Surrogate-model predictions

silicon, +2 state of Zr_int by surrogate HSE06 => long-range migration barrier 1.84 eV
monoclinic HfO2 (P21/c), vacancy on the hafnium site beside a Ni_Hf substitution by ML-predicted HSE06 => energy gain upon Ni_Hf(-2) + v_Hf(-3) → Ni_Hf–v_Hf(-5) -0.19 eV
wurtzite AlN, As on Al's site next to Sc on Al's site by ML-estimated HSE06 => charge-conserving binding energy for As_Al(+1) + Sc_Al(0) → As_Al–Sc_Al(+1) 0.21 eV
4H-SiC, complex of a B_C substitution and substitutional Ge on the C sublattice by estimated HSE06 => equilibrium binding energy at the conduction band's bottom 0.03 eV